Rough figures, taken from calculations and perturbed at random

At the approximate DFT-HSE06 level, N incorporated on the O sublattice neighboring N incorporated on the O sublattice in ferroelectric orthorhombic HfO2 (remark: N_O–N_O(+4) may not be converged) shows a (4+/3+) transition level above the valence band of 1.59 eV.